Learned estimates of DFT results for known or invented materials (not calculations).

compound	symmetry	functional	result
BaY₂O₄	Cmcm	ML-r²SCAN	electronic permittivity 3.95
Rb2K2ZrPo4	Pbcn	ML-HSE06	electronic permittivity 4.51
Cs₂VSbSeS₄	Pnma	ML-HSE06	electronic permittivity 4.34
Y₅AlB₃Sb₃O₁₈	P2	ML-r²SCAN	electronic permittivity by r2SCAN 3.99